Estimated by a model fitted to DFT

According to surrogate r2SCAN+rVV10, a HoTl(111) [Pm-3m]/Bi(0001) [R-3m] junction has a work of separation of 1.54 J/m².
According to surrogate r2SCAN+rVV10, TiAl(101) on HfSi(111) (remark: this method has passed no lab check, and failed one on pairs that react) has a work of separation of 3.08 J/m².
At the surrogate r2SCAN+rVV10 level, a CaHBr(001) [P4/nmm]/SnS2(0001) [P-3m1] junction shows a work of separation of 0.2 J/m².
According to surrogate r2SCAN+rVV10, Im-3m Ta(110) on Fddd TiSi2(001) has a work of separation of 4.84 J/m².
According to surrogate r2SCAN+rVV10, a PrCd(111) [Pm-3m]/Ir(100) [Fm-3m] junction has a work of separation of 4.16 J/m².
At the surrogate r2SCAN+rVV10 level, an IrO2(100) [P4_2/mnm]/Ge2ON2(110) [Cmc2_1] junction (remark: this method failed a lab check: work of separation) shows a work of separation of 1.81 J/m².
At the surrogate r2SCAN+rVV10 level, a V2AlC(0001) [P6_3/mmc]/HfO2(210) [Pca2_1] junction (remark: this method failed a lab check: work of separation) shows a work of separation of 2 J/m².
At the surrogate r2SCAN+rVV10 level, Pm-3m Ti3AlC(100) on I4/mcm Ni2B(110) shows a work of separation of 4.15 J/m².